crystal	space group	system	method	remark	(−1/0) level relative to the valence band maximum [eV]
orthorhombic HgZnSe2	Pna21	Li_Zn defect	ML-r²SCAN+rVV10 with HSE06 band edges	further charges may be stable	0.0
monoclinic KSn2Se4	Cm	F_Se defect	ML-r²SCAN with HSE06 band edges	further charges may be stable	1.3
triclinic BeSi2Ag2S6	P-1	N_S defect	ML-DD-RSH-CAM	further charges may be stable	0.8
cubic In7AlP8	F-43m	P_Al defect	ML-r²SCAN with HSE06 band edges	further charges may be stable	1.7
tetragonal YAgTe2	P-421m	Sn_Te defect	ML-r²SCAN+rVV10 with HSE06 band edges	further charges may be stable	0.6
wurtzite-stannite Ag2ZnSiS4	-	Cl_S defect	ML-HSE06	further charges may be stable	2.2
rhombohedral potassium hexafluoroantimonate	R-3	C_Sb defect	ML-HSE06	further charges may be stable	3.4
tetragonal Zn2SnSe4	I-4	Sb_Sn defect	ML-r²SCAN+rVV10 with HSE06 band edges	further charges may be stable	1.5
orthorhombic tin telluride	Pnma	F_Te defect	ML-r²SCAN+rVV10 with HSE06 band edges	further charges may be stable	0.4
TiAs2O7	C2/c	N on O's site	ML-r²SCAN with HSE06 band edges	further charges may be stable	2.1
monoclinic C8H8Cu2N8	P21/c	O_N defect	ML-HSE06	further charges may be stable	3.6
monoclinic Cu2Al2SeS3	C2	N_Se defect	ML-HSE06	further charges may be stable	0.5
triclinic SrIn2Si3O10	P-1	Y_Sr defect	ML-r²SCAN with HSE06 band edges	further charges may be stable	4.9
cubic HgCd7Te8	F-43m	Li_Cd defect	ML-r²SCAN+rVV10 with HSE06 band edges	further charges may be stable	0.0
AgVAsO6	C2/c	N on O's site	ML-HSE06	further charges may be stable	1.3
K5GeAs2HCN2	P21/c	Er on H's site	ML-r²SCAN with HSE06 band edges	further charges may be stable; 4f levels left out	1.7
tetragonal zinc tin nitride	I-42d	Li_Zn defect	ML-HSE06	further charges may be stable	0.0
tetragonal strontium orthostannate	I4/mmm	N_O defect	ML-HSE06	further charges may be stable	2.0
K10Si4O13	P-1	Si vacancy	ML-r²SCAN with HSE06 band edges	further charges may be stable	2.8
tetragonal Cd2GeSiAs4	I-4	V_Si defect	ML-r²SCAN with HSE06 band edges	further charges may be stable	0.9
tetragonal InAlP2	I-42d	P_i defect	ML-HSE06	further charges may be stable	1.4
tetragonal Cs2SBr6	P4/mnc	O_Br defect	ML-r²SCAN+rVV10 with HSE06 band edges	further charges may be stable	1.2
CsTh2As3	P-6m2	K on Cs's site	ML-r²SCAN with HSE06 band edges	further charges may be stable	1.1
rhombohedral HfSnN2	R3m	N_Sn defect	ML-HSE06	further charges may be stable	0.3